Estimated by a model fitted to DFT

formula; method; W_sep [J/m²]
Pm-3m ZrRu (100) on P4/mmm TiAl (001); surrogate r2SCAN+rVV10; 5.6
Fm-3m BaO(100) on F-43m InAs(100); surrogate r2SCAN+rVV10; 0.7